A fitted model's guesses for possibly hypothetical materials (not calculations).

When the Cu₂HgSiS₄(110) [Pmn2₁]/BaSnO₃(110) [Pm-3m] interface is calculated with ML-r²SCAN+rVV10, the shortest interatomic distance across the interface is 1.99 angstrom.
We ran ML-r²SCAN+rVV10 on I4/mcm Mo5Ge3(110) on Cmcm Fe3Al2Si4(010) and found that its shortest interatomic distance across the interface is 2.36 angstrom.